Within ML-DFT-r2SCAN, Ni₉In₃O₂ (nickel indium oxide) (P3̄m1, trigonal) is found to have a DOS(EF) of 0.499 per eV per atom.
the Ti-Pd-Zn compound TiPd₈Zn₂ (C2/m, monoclinic) was studied in ML-DFT-r2SCAN, where its DOS(EF) equals 0.557 per eV per atom.
Within ML-DFT-r2SCAN, the V-Mn-Ag compound V₂Mn₃Ag₃ (R3m, rhombohedral) is found to have a DOS(EF) of 0.459 per eV per atom.
Within ML-r²SCAN+rVV10, Sn₆GeTe₃S₂ (C2/m, monoclinic) is found to have a DOS(EF) of 0.216 per eV per atom.